Machine-learning estimates, not calculations

With ML-r2SCAN+rVV10, we obtain for the chalcopyrite-type CuPN₂(101)/cubic Ge(100) interface a work of separation (WoS) of 2.12 J m-2.
Calculations on the cubic Fe₄N(100)/orthorhombic Ti₆Ge₅(010) interface with ML-r2SCAN+rVV10 yield a work of separation (WoS) of 4.3 J m-2.
Calculations on the Zn(0001)/rock salt-type VC(110) interface with ML-r2SCAN+rVV10 (remark: this method has passed no lab check, and failed one on pairs that react) yield an interfacial cleavage energy of 2.66 J m-2.
With ML-r2SCAN+rVV10, we obtain for the orthorhombic YCuS₂(100)/cubic HfPdSn(100) interface a work of separation (WoS) of 1.2 J m-2.
With ML-r2SCAN+rVV10, we obtain for the hexagonal MnAs(10-10)/anti-ThCr2Si2-type Gd₂BiO₂(103) interface a work of separation (WoS) of 1.24 J m-2.
Calculations on the rhombohedral RbLaO₂(10-14)/trigonal Er₂O₂Se(0001) interface with ML-r2SCAN+rVV10 yield a work of separation (WoS) of 0.81 J m-2.
Calculations on the rock-salt NaI(100)/orthorhombic PtO₂(010) interface with ML-r2SCAN+rVV10 yield a work of separation (WoS) of 0.75 J m-2.
Calculations on the cubic Mo₃Ga(110)/hexagonal Co(0001) interface with ML-r2SCAN+rVV10 yield a work of separation (WoS) of 4.32 J m-2.
With ML-r2SCAN+rVV10, we obtain for the L12 NbRh₃(111)/trigonal TiSe₂(0001) interface a work of separation (WoS) of 1.84 J m-2.
Calculations on the oP₁₀-CrB₄(101)/orthorhombic CaZrO₃(010) interface with ML-r2SCAN+rVV10 (remark: this method failed a lab check: work of separation) yield a work of separation (WoS) of 1.74 J m-2.
Calculations on the AlB2-type YSi₂(10-11)/bcc Na(100) interface with ML-r2SCAN+rVV10 yield a work of separation (WoS) of 0.82 J m-2.
With ML-r2SCAN+rVV10, we obtain for the trigonal Ta₂C(10-10)/monoclinic SrGa₄O₇(110) interface (remark: this method failed a lab check: work of separation) a work of separation (WoS) of 2.55 J m-2.
With ML-r2SCAN+rVV10, we obtain for P63/mmc Lu(0001) on P41212 Ti5Si4(100) a work of separation (WoS) of 3.32 J m-2.
With ML-r2SCAN+rVV10, we obtain for the hexagonal Nb₅N₆(10-10)/cubic YMg(100) interface a work of separation (WoS) of 4.36 J m-2.
With ML-r2SCAN+rVV10, we obtain for the bcc Nb(111)/cubic K₂Pt(111) interface (remark: this method failed a lab check: work of separation) a work of separation (WoS) of 2.13 J m-2.
Calculations on P4/mmm FePd(101) on P-4m2 Si3Ge(112) [diamond structure (110)] with ML-r2SCAN+rVV10 (remark: this method failed a lab check: work of separation) yield a work of separation (WoS) of 2.93 J m-2.
Calculations on Pa-3 CuS2(110) on I41/amd Mo2N(100) with ML-r2SCAN+rVV10 yield a work of separation (WoS) of 2.84 J m-2.
With ML-r2SCAN+rVV10, we obtain for the cubic La(110)/orthorhombic BiVO₄(010) interface (remark: this method failed a lab check: work of separation) a work of separation (WoS) of 2.55 J m-2.
Calculations on the hexagonal Dy(10-10)/rhombohedral RbErO₂(0001) interface with ML-r2SCAN+rVV10 (remark: this method failed a lab check: work of separation) yield a work of separation (WoS) of 0.32 J m-2.
With ML-r2SCAN+rVV10, we obtain for the Cd(0001)/lithium niobate-type LiTaO₃(10−10) interface (remark: this method failed a lab check: a work of adhesion's change between two substrates) an interfacial cleavage energy of 0.45 J m-2.
With ML-r2SCAN+rVV10, we obtain for the tetragonal BAsO₄(100)/rhombohedral CaCN₂(01-12) interface a work of separation (WoS) of 0.48 J m-2.
With ML-r2SCAN+rVV10, we obtain for Cmcm CrB(111) on P4/nmm PbBrF(001) (remark: this method failed a lab check: work of separation) a work of separation (WoS) of 0.45 J m-2.
With ML-r2SCAN+rVV10, we obtain for the hexagonal PbI₂(0001)/cubic ZnS(110) interface a work of separation (WoS) of 0.21 J m-2.
With ML-r2SCAN+rVV10, we obtain for the tetragonal CuGaSe₂(101)/orthorhombic Ag₂GeS₃(010) interface a work of separation (WoS) of 0.59 J m-2.